Estimates for ideal, clean interfaces

ML-estimated r²SCAN+rVV10 gives the Po(100)/NaBr(100) interface (remark: this method failed a lab check: work of separation) a work of separation of 0.28 J m⁻². ML-estimated r²SCAN+rVV10 predicts that the Mo$_3$Ge(111)/KErS$_2$(0001) interface (remark: this method failed a lab check: work of separation) has a work of separation of 0.46 J m⁻². ML-estimated r²SCAN+rVV10 predicts that the LaPO$_4$(010)–Ag(001) interface (remark: this method failed a lab check: a work of adhesion's change between two substrates) has a work of separation of 0.51 J m⁻². ML-estimated r²SCAN+rVV10 gives P63/mmc RhTe(10-11) on Fm-3m CaF2(111) (remark: this method failed a lab check: work of separation) a work of separation of 0.47 J m⁻². ML-estimated r²SCAN+rVV10 gives the SiC(100) [F-43m]/NbRuSb(100) interface a work of separation of 4.29 J m⁻². ML-estimated r²SCAN+rVV10 gives the CoGa$_3$(001)/TiPtGe(100) interface (remark: this method failed a lab check: work of separation) a work of separation of 3.09 J m⁻². ML-estimated r²SCAN+rVV10 predicts that the Os(0001)/Mo$_5$Si$_3$(101) interface has a work of separation of 5.44 J m⁻². ML-estimated r²SCAN+rVV10 predicts that the Ru$_2$Si(010)/cubic CdS(110) interface (remark: this method failed a lab check: work of separation) has a work of separation of 1.57 J m⁻².